Machine-learning estimates, not calculations

Calculations on Ga substituting for Zr directly beside a single O interstitial in monoclinic ZrO2 (P21/c) with estimated HSE06 yield an association energy for Ga_Zr(-1) + O_i(0) → Ga_Zr–O_i(-1) of 0.44 eV.

Calculations on substitutional Lu on the Hf sublattice beside C replacing an O atom in o-HfO2 (Pca21) with ML-HSE06 yield a neutral binding energy of 2.88 eV.

Calculations on the P_O substitutional defect and Sc on the Ga sublattice side by side in monoclinic Ga2O3 with ML-estimated HSE06 yield a complex binding energy with E_F at the conduction band's bottom of -0.38 eV.

Calculations on Si replacing a Ga atom beside an As_Zn substitution in InGaZnO4 (P2/m) (an ordered alloy) with estimated HSE06 yield a binding energy in the neutral charge state of -0.21 eV.

With ML-predicted HSE06, we obtain for a complex of substitutional carbon on the selenium sublattice and a niobium atom occupying a tungsten site in bulk 2H-WSe2 a binding energy of the pair in charge state -1 of -0.04 eV.

With estimated HSE06, we obtain for Re on Mo's site next to Sc on Mo's site in 2H-MoS2 (P63/mmc) a binding energy (positive if they attract) (between neutral defects) of 1.49 eV.

With estimated HSE06, we obtain for a nearest-neighbor pair of sodium at an aluminum site and lithium on the aluminum site in α-Al2O3 a neutral binding energy of 1.8 eV.

With estimated HSE06, we obtain for the Sb_La substitutional defect immediately neighbouring a single La atom replacing O in hexagonal La2O3 a E_B (neutral) of 2.02 eV.

Calculations on a nearest-neighbor pair of interstitial Cr and substitutional C on the O sublattice in bixbyite In2O3 with ML-estimated HSE06 yield a charge-conserving binding energy for C_O(+4) + Cr_i(+2) → C_O–Cr_i(+6) of -1.76 eV.

With ML-estimated HSE06, we obtain for Se on O's site next to interstitial O in α-quartz SiO2 (P3221) a charge-conserving binding energy for Se_O(+1) + O_i(0) → Se_O–O_i(+1) of 3.21 eV.

With estimated HSE06, we obtain for the first-neighbour pair formed by one Sn atom in place of a host Al atom and O on the N sublattice in wurtzite AlN a binding energy (positive if they attract) (between neutral defects) of 2.97 eV.

Calculations on a nearest-neighbor pair of a Cl_i interstitial and a Pt_Si substitution in 4H-SiC with ML-HSE06 yield a pair binding energy (Pt_Si(-2) + Cl_i(+1) → Pt_Si–Cl_i(-1)) of 2.07 eV.

With ML-HSE06, we obtain for a nearest-neighbor pair of a C_i interstitial and a Sr_B substitution in bulk hexagonal BN a charge-conserving binding energy for Sr_B(+1) + C_i(+1) → Sr_B–C_i(+2) of 1.82 eV.

With ML-predicted HSE06, we obtain for Na substituting for Cu immediately neighbouring substitutional Ba on the Cu site in Cu2O (Pn-3m) a neutral binding energy of 0.16 eV.

Calculations on substitutional S on the O site and one Mg atom in place of a host Ti atom on neighbouring sites in rutile TiO2 (P42/mnm) with ML-estimated HSE06 yield a complex binding energy for total charge +6 of 1.37 eV.

Calculations on Al on the Hf site paired with a Re_Zr substitution in Hf0.5Zr0.5O2 in hafnia's polar orthorhombic form, with Hf and Zr in alternate (001) planes with surrogate HSE06 yield a pair binding energy for a Fermi level at mid-gap of 0.56 eV.

With surrogate HSE06, we obtain for the nearest-neighbour pair of the Si vacancy and one N atom in an interstitial position in SiGe, ordered as zinc blende (the real alloy is random) a binding energy (positive if they attract) (v_Si(0) + N_i(+1) → v_Si–N_i(+1)) of 1.81 eV.

With ML-estimated HSE06, we obtain for C on O's site next to Ta on Zn's site in wurtzite ZnO an energy released by the reaction C_O(0) + Ta_Zn(+3) → C_O–Ta_Zn(+3) of 0.54 eV.

With surrogate hybrid DFT (HSE06), we obtain for vanadium at an interstitial site paired with Ni replacing Si in zircon (ZrSiO4) a binding energy of the complex for Ni_Si[-2] + vanadium_i[-1] -> (Ni_Si–vanadium_i)[-3] (> 0 is attractive) of 0.34 eV.

With ML-estimated HSE06, we obtain for the Fe_Y-S_O pair in cubic Y2O3 (Ia-3) a binding energy (positive if they attract) (Fe_Y(0) + S_O(+4) → Fe_Y–S_O(+4)) of 1.61 eV.

Calculations on the H_i defect and the Al-on-In substitution side by side in ZB InP with ML-predicted HSE06 yield a binding energy (positive if they attract) (Al_In(0) + H_i(-1) → Al_In–H_i(-1)) of 0.21 eV.

With surrogate HSE06, we obtain for the first-neighbour pair formed by Ca occupying one Cd site and an extra Cr atom between lattice sites in zinc-blende CdTe (F-43m) a binding energy of the +1 complex of 0.17 eV.

Calculations on a complex of Sr at a Ga site and an extra, interstitial Ga atom in hexagonal GaN with ML-predicted HSE06 yield an equilibrium binding energy at mid-gap of 2.83 eV.

Calculations on one Ti atom in place of a host Zn atom adjacent to Se occupying one S site in zinc-blende ZnS (F-43m) with estimated HSE06 yield a binding energy (positive if they attract) (Fermi level at the conduction band's bottom) of 0.25 eV.

Calculations on the Ag_La-Cr_i complex in rhombohedral LaAlO3 (R-3c) with ML-estimated HSE06 yield a binding energy in the neutral charge state of 6.69 eV.

With surrogate HSE06, we obtain for substitutional P on the Ga site paired with Zn on the Ga sublattice at nearest-neighbour distance in zinc-blende GaAs (F-43m) a binding energy for all-neutral constituents of 1.25 eV.

With ML-estimated HSE06, we obtain for substitutional C adjacent to the vanadium interstitial in diamond cubic Si (Fd-3m) a binding energy of the complex for (C_Si-vanadium_i)^{2+} from C_Si^{0} + vanadium_i^{2+} (isolated defects minus complex) of -0.03 eV.

With ML-predicted HSE06, we obtain for a nearest-neighbor pair of Zr on the Si site and Mg replacing a Si atom in β-Si3N4 a pair binding energy (Mg_Si(-2) + Zr_Si(0) → Mg_Si–Zr_Si(-2)) of 0.06 eV.

Calculations on B on Ti's site next to Fe on Ti's site in tetragonal SrTiO3 (I4/mcm) with estimated HSE06 yield a charge-neutral pair binding energy of 0.46 eV.

Calculations on the S_Te-V_Zn complex in zinc-blende ZnTe with ML-predicted HSE06 yield a fixed-charge binding energy for S_Te(0) + v_Zn(0) → S_Te–v_Zn(0) of 0.24 eV.

Calculations on Ge substituting for Be next to substitutional F on the O site in bromellite (BeO) with ML-HSE06 yield a binding energy of the neutral pair of 2.54 eV.

Calculations on one Li atom in an interstitial position as a nearest neighbour of interstitial Li in diamond-cubic Ge with surrogate HSE06 yield a fixed-charge binding energy for Li_i(+1) + Li_i(+1) → Li_i–Li_i(+2) of -0.24 eV.